Machine-learning estimates, not calculations

A-type La2O3, complex of Al replacing a La atom and an In atom occupying a La site by ML-estimated HSE06 => binding energy for E_F pinned at mid-gap 0.23 eV
ZnO [P63mc], Si on Zn moving with a neighbouring V_Zn in charge state -2, wurtzite by ML-predicted r2SCAN => hopping barrier for long-range diffusion 1.92 eV